Approximate values from a learned model for possibly hypothetical materials.

BaFe2(V2O7)2 [P-1] by ML-HSE06 → predicted band gap 3.69 eV
film of Sc$_{3}$CoC$_{4}$ on diamond(111) by ML-r²SCAN → interface energy 2.61 J/m²
Hf2O3S [P21/c] by ML-HSE06 → predicted band gap 3.53 eV
cubic MgPd(110) on top of trigonal CaMg$_{2}$Sb$_{2}$(0001) by ML-r2SCAN+rVV10 with HSE06 band edges (remark: this method failed a lab check) → electron barrier 0.64 eV
Na$_{2}$CI [R-3m, rhombohedral] by ML-r2SCAN+rVV10 → predicted band gap 3.61 eV
amorphous SiO$_{2}$–HfO$_{2}$ dielectric stack incorporating a layer of C–Ta–O with cation fractions of 75% C and 25% Ta by ML-r²SCAN (remark: a learned potential made the glass; this method failed a lab check; the HfO2 is largely crystalline) → threshold shift -0.512 V
hexagonal Pr(0001)/hexagonal Tm(0001) stack by ML-r2SCAN+rVV10 (remark: this method failed a lab check) → work of separation 2.16 J/m²
V2Ni3Si [P-1], Ni migration by the interstitial mechanism, path: the easiest by ML-r2SCAN on a learned potential's paths → migration barrier 0.44 eV